Throughout this document, values are a machine-learned model's estimates of what the named functional would produce, not calculations or measurements. Some random noise has been added.

The estimated r2SCAN impurity-modified work of separation for the Cd(0001)/B-ended CuAl2-type Mo2B(001) junction incorporating a sheet density of 3.3e14 Al atoms per cm² (remark: not checked against measurements) is 1.6 J/m².
Using estimated r2SCAN, we find that the separation energy per unit area (after relaxation, impurity kept on the side that minimizes the energy) for In(101) bonded to α-cristobalite-type SiO2(101) with 6.1e14 Zr atoms per square centimetre in between (remark: not checked against measurements) is 0.4 J/m².
With exchange and correlation described by estimated r2SCAN, the segregation energy (dopant energy at the best interface site minus that inside the semiconductor) for the Ta interstitial at the interface of V3Ge on Si(001) (remark: an idealized interface) is about -3.1 eV.
Q: What is the estimated HSE06 defect binding energy (pair and separate parts all uncharged, positive means bound) for α-quartz SiO2 with the N-on-O substitution sitting right next to vanadium at a site normally held by Si? A: about 5.4 eV.
Result for the defect in Si (Fd-3m) made by adding a single Pt interstitial to a single BV defect, estimated HSE06 level, attachment energy (one extra neutral interstitial joining a neutral cluster, positive if bound): about 5.6 eV.
